| crystal | space group | functional | result |
|---|---|---|---|
| Mg₂SnGeSb₄ | I4̄ | ML-r2SCAN | effective mass of a hole (m*h) 0.36 m_e |
| Mn₃Tl₂Re₃Te₂Cl₂₂ | Cm | ML-r2SCAN+rVV10 | effective mass of a hole (m*h) 9.1 m_e |
| Li₂ThCl₆ | P3̄1m | ML-r2SCAN+rVV10, averaged at 300 K | average hole effective mass 2.47 m_e |
| CsKGeSe₃ | C2/m | ML-r2SCAN+rVV10 | effective mass of a hole (m*h) 2.29 m_e |